| crystal | space group | system | method | remark | result |
|---|---|---|---|---|---|
| I4/mcm TiSb2(101) on Pm-3m CsPbBr3(100) | - | - | ML-r2SCAN+rVV10 with HSE06 band edges | this method failed a lab check | Φ_Bn 0.40 eV |
| amorphous As23Si5Te67S5 | - | - | an ML model of a learned potential | - | mass density ρ_m 5.24 g/cm3 |
| trigonal Y2O3 | P-3m1 | N_O defect | ML-r2SCAN with HSE06 band edges | further charges may be stable | acceptor ionization energy (0/-1) 2.08 eV |
| a-SiO2/a-HfO2 interface with Sn–V oxide interlayer (cation ratio 75:25) | - | - | ML-DFT-r2SCAN | a learned potential made the glass; this method failed a lab check; the HfO2 is largely crystalline | threshold voltage shift -0.080 V |
| orthorhombic Sr2Th4Zr3P6Se28 | Cmce | - | ML-r2SCAN+rVV10 | - | r2SCAN-BTE orientationally averaged lattice thermal conductivity at 300 K in the isotopically pure limit 0.56 W/m·K |
| amorphous Ge16S18Ga5Te61 | - | - | ML-r2SCAN+rVV10 | a learned potential made the glass | per-atom formation energy -0.05 eV per atom |
| orthorhombic Sr2YAlCr2O7 | Ima2 | - | ML-r2SCAN+U | - | bulk modulus K 124 GPa |
| monoclinic BaCrHfO6 | Pc | - | ML-r2SCAN+rVV10 | without LO-TO splitting | highest-frequency Γ mode without LO–TO splitting 906 cm-1 |
| PtTe2 on diamond(111) | - | - | ML-DFT-r2SCAN | - | specific interface energy γ_i 3.65 J/m^2 |
| Hf6Ta4B10C5 | P-4m2 | neutral B vacancy, B-rich | ML-DFT-r2SCAN | - | defect formation enthalpy ΔH_f 0.51 eV |
| tetragonal FeGa2Se4 | I-4 | Mg_Ga defect | ML-r2SCAN+rVV10 with HSE06 band edges | further charges may be stable | acceptor ionization energy (0/-1) 0.62 eV |
| orthorhombic LuMg4Ga2 | Cmmm | - | ML-DFT-r2SCAN | - | estimated VBM–CBM gap 0.00 eV |
| tetragonal Pd6AlSb | P4/mmm | - | ML-DFT-r2SCAN | - | formation energy -0.51 eV per atom |
| triclinic Cu3Hg2As5C10Cl5F15 | P-1 | - | ML-DFT-HSE06 | - | optical dielectric constant 2.90 |
| rhombohedral CoIn2GeO6 | R3 | - | ML-r2SCAN+U | - | effective mass of a hole (m*_h) 6.6 m₀ |
| amorphous 86HfO2–14TiO2 (mol%) | - | - | ML-r2SCAN with HSE06's shift | a learned potential made the glass; this method failed a lab check | estimated optical band gap (Tauc) 4.35 eV |